Surrogate-model predictions for real and hypothetical materials (not simulated directly)

Formula & Symmetry & Method & Phonon contribution to the Helmholtz free energy (T = 298 K) [meV/atom] \\
\hline
O$_{4}$STa & P2$_{1}$/c & ML-r2SCAN+U & 47 \\